Surrogate-model predictions

A nearest-neighbor pair of an extra, interstitial Li atom and a Ta atom occupying a Ga site in wurtzite GaN (P63mc) was studied in ML-HSE06 (remark: shallow levels aren't counted), where its +2/+1 level relative to the VBM equals 2.4 eV. The nearest-neighbour configuration of Br occupying one O site and Ga occupying one Al site in corundum (Al2O3) was studied in ML-HSE06 (remark: shallow levels aren't counted), where its +1/-1 level relative to the VBM equals 6.64 eV.